A fitted model's guesses for real and hypothetical materials (not first-principles results).

ekanite (Ca2ThSi8O20), Gd dopant on a Ca site, optimal growth conditions for forming the defect by ML-r²SCAN with HSE06 band edges (remark: further charges may be stable) → formation energy with Fermi level in mid gap -0.81 eV